Estimates for ideal, clean interfaces

Calculations on tetragonal MoO2 (100)/Sr2Si (001) with ML-estimated r2SCAN+rVV10 (remark: this method failed a lab check: work of separation) yield a separation work of 2.02 J m⁻². Calculations on Ag (111)/GaF3 (0001) with ML-estimated r2SCAN+rVV10 (remark: this method failed a lab check: work of separation) yield a separation work of 0.46 J m⁻². Calculations on CrO2 (100)/ThRh3 (100) with ML-estimated r2SCAN+rVV10 yield a separation work of 2.52 J m⁻². Calculations on MoC (11-20)/PtTe2 (0001) with ML-estimated r2SCAN+rVV10 yield a separation work of 1.45 J m⁻². With ML-estimated r2SCAN+rVV10, we obtain for TiAl(101) on MgWO4(010) (wolframite structure) (remark: this method failed a lab check: a work of adhesion's change between two substrates) an ideal work of separation (W_sep) of 1.44 J m⁻². Calculations on Al (110)/V3B4 (110) with ML-estimated r2SCAN+rVV10 yield a separation work of 3.15 J m⁻². With ML-estimated r2SCAN+rVV10, we obtain for Ti3Al (0001)/ZnPdF6 (0001) (remark: this method failed a lab check: work of separation) a separation work of 8.23 J m⁻². With ML-estimated r2SCAN+rVV10, we obtain for BeO2H2 (001)/P (010) a separation work of 0.28 J m⁻².